crystal  space group  system  functional  remark  result
BaThTe4  C2/m  -  ML-r2SCAN+rVV10  -  ħω_p 3.5 eV
NbCu  P4/nmm, no. 129  (100) slab  ML-r2SCAN meta-GGA  -  γ_surf 2.4 J/m2
tristrontium tungstate (Sr3WO6)  R-3, no. 148  point defect F_{O}  ML-r2SCAN with HSE06 band edges  further charges may be stable  E(+/0) - E_VBM 3.8 eV
Ag2MgSnS4  P-1  -  ML-r2SCAN+rVV10  -  compression modulus 55 GPa